Output of a DFT surrogate (not simulated directly)

At the ML-r2SCAN+rVV10 with HSE06 band edges level, monoclinic ZrS$_3$ (001) on top of antiperovskite Sr$_3$BiN (110) shows a valence-band edge of ZrS$_3$ above that of Sr$_3$BiN of -1.66 eV. According to ML-r2SCAN+U, VBr$_2$·2H$_2$O (No. 12) has an α$_V$/3 at 300 K of 22.1 ppm/K. According to ML-r2SCAN+rVV10, amorphous Sb$_{12}$Te$_{53}$Se$_{35}$ (remark: a learned potential made the glass) has a volumetric mass density of 5.42 g cm⁻³. According to ML-r2SCAN with HSE06's shift, amorphous (SiO$_2$)$_{0.663}$(Al$_2$O$_3$)$_{0.183}$(MgO)$_{0.154}$ (remark: a learned potential made the glass; this method failed a lab check) has an estimated optical band gap (Tauc) of 6.33 eV. At the ML-r2SCAN+rVV10 level, Bi2CdS4 (C2/m) shows a shear modulus G of 17.3 GPa. At the ML-r2SCAN meta-GGA level, Nb$_3$Sn (No. 223) shows a bulk modulus B$_0$ of 173 GPa. According to ML-r2SCAN with HSE06's shift, amorphous Ge24S19Se41Te16 (remark: a learned potential made the glass; this method failed a lab check) has an estimated optical band gap (Tauc) of 1.44 eV. According to ML-r2SCAN with HSE06 band edges, Mn on Mg's site in Mg2NF (Fd-3m) (remark: further charges may be stable) has an acceptor ionization energy (0/-) of 3.22 eV.